These calculated values have been blurred a little, so none is exact

ZnS in F-43m, K_int [+1], zinc-blende
functional: approximate r2SCAN
remark: The lowest form's or the saddle's largest moves, in the smaller cell and then in HSE06, add up to over 0.8 Å, so HSE06's value is less sure
energy barrier for diffusion (excluding formation) (in all three dimensions): 0.35 eV

zinc-blende BAs, vacancy-mediated Hf_B (V_B partner) carrying total charge -2
functional: approximate r2SCAN
remark: In r2SCAN the search met a form with two or more host atoms on other elements' sites, 1.5 eV under the path's top; In r2SCAN, at the lowest form, the triplet lies only +0.37 eV from the closed shell before it relaxes, and it has a path only in the smaller cell
rate-limiting migration barrier (in all three dimensions): 2.87 eV